Machine-learning estimates, not calculations

Fd-3m SrPd2(111) on F-43m BP(111)B
functional: ML-estimated r2SCAN+rVV10
remark: this method failed a lab check: work of separation
work of separation (WoS): 2.21 J/m²

cubic Pt(110)/cubic Ag(110) interface
functional: ML-estimated r2SCAN+rVV10
work of separation (WoS): 3.81 J/m²

cubic YMg(100)/cubic VN(100) interface
functional: ML-estimated r2SCAN+rVV10
work of separation (WoS): 2.23 J/m²

cubic TiW(110) [bcc (110)]/tetragonal MgSb2O6(100) interface
functional: ML-estimated r2SCAN+rVV10
remark: this method failed a lab check: work of separation
work of separation (WoS): 4.55 J/m²

Im-3m K(100) on P63/mmc Ru(0001)
functional: ML-estimated r2SCAN+rVV10
work of separation (WoS): 1.27 J/m²

cubic ThRh3(110)/tetragonal Dy2O2Te(103) interface
functional: ML-estimated r2SCAN+rVV10
remark: this method failed a lab check: work of separation
work of separation (WoS): 2.06 J/m²

tetragonal MoO2(100)/cubic ThTe(110) interface
functional: ML-estimated r2SCAN+rVV10
work of separation (WoS): 2.18 J/m²

cubic VH2(111)/monoclinic SrBiO3(011) interface
functional: ML-estimated r2SCAN+rVV10
remark: this method failed a lab check: work of separation
work of separation (WoS): 1.91 J/m²

cubic LaPb3(111)/rhombohedral MoB2(01-12) interface
functional: ML-estimated r2SCAN+rVV10
work of separation (WoS): 2.23 J/m²

orthorhombic TaVO5(101)/orthorhombic BaSiO3(001) interface
functional: ML-estimated r2SCAN+rVV10
work of separation (WoS): 0.39 J/m²

rhombohedral ScCl3(0001)/hexagonal MoTe2(0001) interface
functional: ML-estimated r2SCAN+rVV10
work of separation (WoS): 0.25 J/m²

cubic La(111)/monoclinic Cu6Sn5(100) interface
functional: ML-estimated r2SCAN+rVV10
work of separation (WoS): 2.3 J/m²

tetragonal PbTiO3(210)/cubic LiI(100) interface
functional: ML-estimated r2SCAN+rVV10
work of separation (WoS): 0.92 J/m²

tetragonal Ta2Se(001)/cubic SnTe(100) interface
functional: ML-estimated r2SCAN+rVV10
remark: this method failed a lab check: work of separation
work of separation (WoS): 0.42 J/m²

cubic HgPo(110)/monoclinic LaTaO4(100) interface
functional: ML-estimated r2SCAN+rVV10
remark: this method failed a lab check: work of separation
work of separation (WoS): 0.45 J/m²

cubic HfB12(110)/cubic Mo(110) interface
functional: ML-estimated r2SCAN+rVV10
work of separation (WoS): 5.64 J/m²